Estimates, from a fitted model

Columns: ML-estimated formation energy [eV atom⁻¹]; ML-estimated thermal conductivity [W/(cm K)]
Mg1.88Sn0.12C3 = 0.20 0.085
TaZr = -0.04 0.179
Cu5Fe = 0.08 0.60
SrIrBr6 = -1.07 0.0061
Ni2SY = -1.00 0.135
FeN0.546Ge0.364 = -0.19 0.080
In4Sn3 = -0.03 0.196
Sr4Zn5Sb6 = -0.67 0.0155
Sr2Pt3O8 = -1.51 0.065
ZnAsO5H3 = -1.38 0.0205
KY = 0.10 0.343
Yb1.995Hf0.005O3 = -3.78 0.059
Pr2Zr2Mn2H2O15 = -2.46 0.0199
RbNaBBrO5 = -1.39 0.0113
SiW3 (Pm-3n) = -0.13 0.359
Mn2PbW (Fm-3m, no. 225) = 0.16 0.071